Formula  Space group  Method  Estimated band gap [eV]
Ba3Hf8SnO20  Pca21  ML-r2SCAN+rVV10  3.01
orthorhombic Pt2NiCo2Fe  Cmmm  ML-r2SCAN  0.00